Estimated by a model fitted to DFT

At the ML-estimated r2SCAN+rVV10 level, C2 Ni5Ge3(100) on P42/mnm MnF2(110) (remark: this method failed a lab check: work of separation) shows a work of separation of 0.9 J/m².
According to ML-estimated r2SCAN+rVV10, P-6m2 MoP(0001) on P-3m1 Sb2Te(0001) has a work of separation of 3 J/m².
At the ML-estimated r2SCAN+rVV10 level, NaTmS2(0001) with a Cs2S3(110) overlayer shows a work of separation of 0.5 J/m².
At the ML-estimated r2SCAN+rVV10 level, ThGe(100) with an Ag(100) overlayer shows a work of separation of 1.8 J/m².
According to ML-estimated r2SCAN+rVV10, PdTe(10-11) with a LaZn5(10-10) overlayer has a work of separation of 2.4 J/m².
At the ML-estimated r2SCAN+rVV10 level, BP(111)B with a Na2O(111) overlayer shows a work of separation of 1.4 J/m².
According to ML-estimated r2SCAN+rVV10, Im-3m W(111) on P-3m1 Pr2O2Se(0001) (remark: this method failed a lab check: work of separation) has a work of separation of 2.1 J/m².
At the ML-estimated r2SCAN+rVV10 level, Pnnm InS(100) on Fm-3m SrF2(110) shows a work of separation of 0.5 J/m².
At the ML-estimated r2SCAN+rVV10 level, Pm-3n V3Si(111) on P63mc ZnO(0001)B (remark: this method failed a lab check: work of separation) shows a work of separation of 4.1 J/m².
According to ML-estimated r2SCAN+rVV10, LaCd(110) with a HfW2(110) overlayer has a work of separation of 3.3 J/m².
At the ML-estimated r2SCAN+rVV10 level, P-6m2 NbN(10-10) on Pm-3m HoTl(100) shows a work of separation of 3.2 J/m².
At the ML-estimated r2SCAN+rVV10 level, Na(110) with a Mo3Ge(111) overlayer shows a work of separation of 1.5 J/m².
According to ML-estimated r2SCAN+rVV10, CuAu(101) deposited on rutile-type RuO2(101) (remark: this method has passed no lab check, and failed one on pairs that react) has a work of separation of 1.5 J/m².
At the ML-estimated r2SCAN+rVV10 level, Zr5Te4(110) with a HfTe3(001) overlayer shows a work of separation of 0.8 J/m².
At the ML-estimated r2SCAN+rVV10 level, BaGeO3(001) with a Ta(100) overlayer (remark: this method failed a lab check: work of separation) shows a work of separation of 1.4 J/m².
At the ML-estimated r2SCAN+rVV10 level, Hf5Si3(0001) with a MgPd(111) overlayer shows a work of separation of 4.1 J/m².
At the ML-estimated r2SCAN+rVV10 level, MnPt(110) with a PtSi(101) overlayer shows a work of separation of 3.4 J/m².
According to ML-estimated r2SCAN+rVV10, CaTiO3(010) with a ZnGeP2(100) overlayer has a work of separation of 1.1 J/m².
According to ML-estimated r2SCAN+rVV10, Ca4Bi2O(001) with a W5Si3(110) overlayer (remark: this method failed a lab check: work of separation) has a work of separation of 1.4 J/m².
According to ML-estimated r2SCAN+rVV10, Tm2O2S(01-11) with a cubic ZrO2(111) overlayer has a work of separation of 1.2 J/m².
According to ML-estimated r2SCAN+rVV10, SnTe(110) with an AgAuF4(110) overlayer has a work of separation of 1 J/m².
According to ML-estimated r2SCAN+rVV10, HfSe2(0001) with a MoSi2(001) overlayer (remark: this method failed a lab check: work of separation) has a work of separation of 0.6 J/m².
According to ML-estimated r2SCAN+rVV10, PbS(100) with a ScAl3(110) overlayer (remark: this method failed a lab check: work of separation) has a work of separation of 1.5 J/m².
According to ML-estimated r2SCAN+rVV10, Ta2Se(001) with an Al(100) overlayer has a work of separation of 0.5 J/m².
According to ML-estimated r2SCAN+rVV10, I4/m Nb5Se4(100) on P41212 Ti5Si4(001) has a work of separation of 1.3 J/m².
According to ML-estimated r2SCAN+rVV10, Ta(110) deposited on Nb-terminated 211 MAX-type Nb2AlC(0001) (remark: this method has passed no lab check, and failed one on pairs that react) has a work of separation of 5.5 J/m².
At the ML-estimated r2SCAN+rVV10 level, NiTe2(0001) with a ZrRu(100) overlayer shows a work of separation of 2.8 J/m².
At the ML-estimated r2SCAN+rVV10 level, ScS(100) with a DyH2(111) overlayer shows a work of separation of 1 J/m².
At the ML-estimated r2SCAN+rVV10 level, F-43m InP(111)A on P-3m1 Ac2O3(0001) shows a work of separation of 1.2 J/m².
At the ML-estimated r2SCAN+rVV10 level, Cu(111) with a NbRh3(111) overlayer shows a work of separation of 4 J/m².
According to ML-estimated r2SCAN+rVV10, CoSi(100) with a CuAu(001) overlayer has a work of separation of 3.3 J/m².
At the ML-estimated r2SCAN+rVV10 level, YPt2(111) with a ScPt3(111) overlayer shows a work of separation of 3.9 J/m².